Formula & Symmetry & Functional & Bulk modulus [GPa] \\
\hline
Fe3Ru4Al & P4/mbm & ML-DFT-r2SCAN & 230 \\
Ga2Al3SI9 & R-3 & ML-DFT-r2SCAN & 8 \\
Pt4GaNiGe2 & Pm & ML-DFT-r2SCAN & 179 \\
Al2AsP & P2 & ML-r2SCAN+rVV10 & 84 \\
SeNb2Mn9 & C2/m & ML-DFT-r2SCAN & 80 \\
Rb18Mn5Cd5Si2Te10 & P1 & ML-r2SCAN+rVV10 & 16 \\
Mg4Ag & I4/mmm & ML-DFT-r2SCAN & 46 \\
Zr3TlC & Pm-3m & ML-DFT-r2SCAN & 140 \\
KTl3UO5 & Cm & ML-DFT-r2SCAN & 35 \\
DyIr3Be2 & P6/mmm & ML-DFT-r2SCAN & 207 \\
ZnPtSeO6 & P3m1 & ML-DFT-r2SCAN & 163 \\
In4HfSe2S6 & R32 & ML-r2SCAN+rVV10 & 44 \\
Hf2MnZnC & P4/mmm & ML-DFT-r2SCAN & 142 \\
ZrRuIr & F-43m & ML-DFT-r2SCAN & 234 \\
PrIr2Sb2 & P4/nmm & ML-DFT-PBEsol & 149 \\
BeCr2CO2 & R3m & ML-DFT-r2SCAN & 203 \\